MoSi2/c-BN(110) interface
functional: ML-r2SCAN
energy per unit interface area: 4.34 J/m^2

NaBe4NbO7 [P63mc, No. 186], (10-10) face, from the bulk band edges
functional: ML-r2SCAN
valence band maximum below the vacuum level: 6.93 eV

Pb7SiTe8 [Fm-3m, No. 225], Pb_Si–Si_Pb double antisite, charge: 0
functional: ML-r²SCAN+rVV10
close anti-site pair energy: -0.05 eV

Pt11InGe24 [P2/m, No. 10]
functional: ML-r2SCAN
formation energy per atom: -0.31 eV per atom

ZnxCd1−xTe (x = 0.625)–ZnxMg1−xTe (x = 0.75) heterointerface on a (001) InP substrate
functional: ML-HSE06 + spin-orbit coupling
remark: this method failed a lab check
conduction band step from Zn0.625Cd0.375Te to Zn0.75Mg0.25Te: 0.27 eV

a-ZrO2 with a Pt3Ag metal gate
functional: ML-r2SCAN
remark: a learned potential made the glass; this method failed a lab check
effective work function: 4.76 eV

Ta(110) on Sb2O3(100) (valentinite structure)
functional: ML-r²SCAN+rVV10 with HSE06 band edges
n-type SBH: 1.08 eV

β-calcium, Fe as a dilute alloying solute
functional: ML-r2SCAN
enthalpy of solution from the pure element: 1.30 eV

amorphous silicon strontium oxynitride (Sr/(Si+Sr) = 0.37, N/(N+O) = 0.34)
functional: an ML model of a learned potential
mass per unit volume: 3.44 g/cm3

Ti5Zn2W2N11 [P-62m, No. 189]
functional: ML-r2SCAN
B0: 236 GPa

MgPd on AlSb(001)
functional: ML-r²SCAN with HSE06 band edges
remark: this method failed a lab check
n-type SBH: 0.87 eV

a-SiO2/a-HfO2 heterostructure with a ternary oxide interlayer of 75 cation% Ce and 25 cation% Sm
functional: ML-r2SCAN
remark: a learned potential made the glass; this method failed a lab check; the HfO2 is largely crystalline
ΔVth: -0.476 V

InSe monolayer supported on TaSe2
functional: ML-r²SCAN+rVV10
unrelaxed work of separation W_sep: 0.24 J/m^2

In4Fe6Tc3Au2 [I4/mmm]
functional: ML-r2SCAN
estimated band gap: 0.00 eV

cubic SrO(100)/cubic RuSi(100) heterointerface
functional: ML-r²SCAN+rVV10 with HSE06 band edges
valence band step from RuSi to SrO: -2.64 eV

indium monoselenide [P63/mmc, No. 194], S_Se
functional: ML-r²SCAN+rVV10 with HSE06 band edges
remark: further charges may be stable
transition level ε(+/0) measured from the VBM: 0.01 eV

In0.0625Al0.5Ga0.4375As/Al0.4375Ga0.5625As on In0.6875Al0.3125P(001)
functional: ML-HSE06 + spin-orbit coupling
remark: this method failed a lab check
conduction band step from In0.0625Al0.5Ga0.4375As to Al0.4375Ga0.5625As: -0.02 eV

cubic Ar(100)/tetragonal CdSnP2(100) heterointerface
functional: ML-r²SCAN+rVV10 with HSE06 band edges
valence band step from CdSnP2 to Ar: -5.58 eV

Si3Pd4Cd2 [P-3m1, No. 164]
functional: ML-r2SCAN
plasma energy: 5.58 eV

Hf3NbC4 [R-3m, No. 166], (01-18) face
functional: ML-r2SCAN
WF: 3.73 eV

amorphous silicon-carbon-nitrogen-hydrogen (20 at.% Si, 69 at.% C, 5 at.% N and 6 at.% H, mass density 2.098 g cm⁻³)
functional: ML-r²SCAN+rVV10
remark: a learned potential made the glass
formation energy E_f: 0.40 eV per atom

Nb [Im-3m], dilute Ga solute
functional: ML-r2SCAN
enthalpy of solution from the pure element: -0.79 eV

ScCu/F-terminated diamond(110) interface
functional: ML-r²SCAN with HSE06 band edges
remark: this method failed a lab check
n-type SBH: 0.98 eV

a-Se0.86Nb0.14
functional: ML-r2SCAN
remark: a learned potential made the glass
εs: 11.0